Machine-learning estimates for known or invented materials

ML-r2SCAN run on InZn3Ag3 [I4mm, No. 107] finished: D(EF) = 0.247 per eV per atom
ML-DD-r²SCANH run on VNa4O4F [Cc, No. 9] finished: Eg^dir − Eg (DD-r2SCANH) = 0.019 eV
ML-r2SCAN run on Co11Mg5Ge3B8 [P21/m, No. 11] finished: ε2 at 1 eV excluding the intraband (Drude) term = 29.0
ML-r²SCAN+rVV10 run on Sn (100)–rock salt-type SrO (001) interface (remark: this method failed a lab check) finished: wetting angle = 81 deg